# Learned estimates of DFT results for real and hypothetical materials

crystal  symmetry  case  functional  remark  result
C13H17Cl2NO  P21  -  ML-r2SCAN+rVV10  -  bulk modulus B0 12 GPa
β-Al0.5In0.5GaO3/β-Al0.25In0.5Ga1.25O3 on β-Ga2O3(001)  -  -  an ML model of a dielectric-dependent hybrid with spin–orbit coupling  this method failed a lab check  VBO (β-Al₀.₅In₀.₅GaO₃ − β-Al₀.₂₅In₀.₅Ga₁.₂₅O₃) 0.0 eV
SnP₂Se₃O₃  No. 146  -  ML-r2SCAN and r2SCAN+rVV10  -  static dielectric constant ε0 10
rhenium  No. 194  single rhodium impurity atom  ML-DFT-r2SCAN  -  solution energy referenced to the solute's elemental chemical potential -0.5 eV
Ti (10-11)/1L-BiOBr contact  -  -  ML-r2SCAN+rVV10 with HSE06 band edges  this method failed a lab check  Schottky barrier to the conduction band -0.5 eV
Ti₂PdBi  No. 164  Pd/Ti site exchange, charge: 0  ML-DFT-r2SCAN  -  site-exchange energy for two neighboring atoms 1.1 eV
tetragonal Hg₂GeSe₄ (001)/tetragonal GeO₂ (101) heterostructure  -  -  ML-r2SCAN+rVV10 with HSE06 band edges  -  VBO (Hg₂GeSe₄ − GeO₂) 2.5 eV
Mn2CrTeS2  Ibam  -  ML-r2SCAN+rVV10, without spin-orbit coupling, averaged at 300 K, over all directions  -  mean hole effective mass mh* 1.9 m0